Estimates from a network trained on simulations for materials that may not exist.

Within ML-r2SCAN+rVV10, Sb6Sn4Se90 glass (remark: a learned potential made the glass) is found to have a formation energy of 0.02 eV/atom.

The (0001) surface of Rb2Cd3PtO6 [R-3m] was studied in ML-r²SCAN, where its ionization potential equals 1.21 eV.

Within ML-r²SCAN, the Nb5Mo4Sb2(131) surface [Cmmm, orthorhombic] is found to have a work function of 4.15 eV.

Ni2WSe3O12 [P1] was studied in ML-r2SCAN+U, where its bulk modulus equals 51.1 GPa.